F6Hg3PuTe2 [C2/m] by ML-r2SCAN+rVV10 → effective mass of electrons 18 mₑ
As2F [P-3m1] by ML-DFT-r2SCAN → resistivity ρ at 300 K 38 uOhm cm
junction between In0.4375Ga0.5625As0.9375Sb0.0625 and InP0.625As0.375 (substrate: InP(001)) by ML-HSE06 + spin-orbit coupling (remark: this method failed a lab check) → VBO (In0.4375Ga0.5625As0.9375Sb0.0625 − InAs0.375P0.625) 0.3 eV
amorphous Se70Ba26Sr4 oxide by ML-r2SCAN with HSE06's shift (remark: a learned potential made the glass; this method failed a lab check) → estimated Eg (Tauc) 4.6 eV
Al alloyed with Tl (T = 650 K) by ML-DFT-r2SCAN → GB segregation free energy -0.7 eV
amorphous SiO2/HfO2 with an oxide layer of Sn, at 3.6×10¹⁴ cations/cm² by ML-DFT-r2SCAN (remark: a learned potential made the glass; this method failed a lab check; the HfO2 is largely crystalline) → Vth change -0.02 V
Li in Ag at 750 K by ML-DFT-r2SCAN → GB segregation free energy -0.1 eV
non-crystalline silicon phosphorus yttrium oxynitride (P/(Si+P+Y) = 0.22, Y/(Si+P+Y) = 0.18, N/(N+O) = 0.32) by ML-DFT-r2SCAN (remark: a learned potential made the glass) → static relative permittivity 8